Surrogate-model predictions

We ran ML-r2SCAN+rVV10 on Pm-3m VIr3(100) on Cmcm HfGe2(021) and found that its work per unit area to separate the interface into two free surfaces is 4.1 J m-2. When YRh2(111) on an InN(10-10) substrate is calculated with ML-r2SCAN+rVV10 (remark: this method failed a lab check: work of separation), the work per unit area to separate the interface into two free surfaces is 2.6 J m-2. We ran ML-r2SCAN+rVV10 on Mo(111) on a hexagonal YSi2(10-10) substrate and found that its work per unit area to separate the interface into two free surfaces is 4.1 J m-2. When CoB(110) on a LiPb(01-12) substrate is calculated with ML-r2SCAN+rVV10, the work per unit area to separate the interface into two free surfaces is 2.1 J m-2. When Im-3m Mo(100) on P4/mbm Hf3Si2(100) is calculated with ML-r2SCAN+rVV10, the work per unit area to separate the interface into two free surfaces is 4.8 J m-2. When Pm-3m YZn(111) on Pm-3n V3Ge(111) is calculated with ML-r2SCAN+rVV10, the work per unit area to separate the interface into two free surfaces is 3.2 J m-2. When the interface between Co(0001) and α-MoB-structured MoB(110) is calculated with ML-r2SCAN+rVV10 (remark: this method has passed no lab check, and failed one on pairs that react), the reversible work per unit area to separate the interface into two free surfaces is 4.1 J m-2. When ScSb(100) on an YCu5(0001) substrate is calculated with ML-r2SCAN+rVV10, the work per unit area to separate the interface into two free surfaces is 2.1 J m-2. We ran ML-r2SCAN+rVV10 on Fm-3m Co2MnSi(110) on I4/mmm TiAl3(112) and found that its work per unit area to separate the interface into two free surfaces is 3.8 J m-2. When Ni3P(110) on a HfS3(001) substrate is calculated with ML-r2SCAN+rVV10 (remark: this method failed a lab check: work of separation), the work per unit area to separate the interface into two free surfaces is 0.8 J m-2. When W2B(001) on a SrSe(100) substrate is calculated with ML-r2SCAN+rVV10 (remark: this method failed a lab check: work of separation), the work per unit area to separate the interface into two free surfaces is 1.2 J m-2. When the interface between Cu3Au(111) and FeSi-structured CoSi(001) is calculated with ML-r2SCAN+rVV10 (remark: this method has passed no lab check, and failed one on pairs that react), the reversible work per unit area to separate the interface into two free surfaces is 2.9 J m-2. When Sb(0001) on an Y4C5(010) substrate is calculated with ML-r2SCAN+rVV10, the work per unit area to separate the interface into two free surfaces is 1.3 J m-2. We ran ML-r2SCAN+rVV10 on FePt(101) on an YMg(100) substrate and found that its work per unit area to separate the interface into two free surfaces is 3.4 J m-2. We ran ML-r2SCAN+rVV10 on CuGaO2(01-12) on a SnSe(010) (Cmcm) substrate and found that its work per unit area to separate the interface into two free surfaces is 0.6 J m-2. When Sr(10-11) on a ScSb(100) substrate is calculated with ML-r2SCAN+rVV10, the work per unit area to separate the interface into two free surfaces is 1.2 J m-2. When LaH2(110) on an AgCuS(010) substrate is calculated with ML-r2SCAN+rVV10 (remark: this method failed a lab check: work of separation), the work per unit area to separate the interface into two free surfaces is 1.5 J m-2. When Zr9S2(001) on a Pt2Ge(10-10) substrate is calculated with ML-r2SCAN+rVV10, the work per unit area to separate the interface into two free surfaces is 4.8 J m-2. We ran ML-r2SCAN+rVV10 on Zr3Te(100) on a VFeSb(100) substrate (remark: this method failed a lab check: work of separation) and found that its work per unit area to separate the interface into two free surfaces is 3 J m-2. When P42/mnm MnO2(110) on F-43m GaSb(110) is calculated with ML-r2SCAN+rVV10, the work per unit area to separate the interface into two free surfaces is 1.5 J m-2. We ran ML-r2SCAN+rVV10 on Mo5Si3(100) on a GdSb(100) substrate and found that its work per unit area to separate the interface into two free surfaces is 2.8 J m-2. We ran ML-r2SCAN+rVV10 on YPt2(100) on a Ru2Si(100) substrate and found that its work per unit area to separate the interface into two free surfaces is 4.1 J m-2. When LaSn3(100) on an Yb(111) substrate is calculated with ML-r2SCAN+rVV10, the work per unit area to separate the interface into two free surfaces is 2 J m-2. When P2/c LuTaO4(010) on P63mc BeO(10-10) is calculated with ML-r2SCAN+rVV10, the work per unit area to separate the interface into two free surfaces is 0.6 J m-2.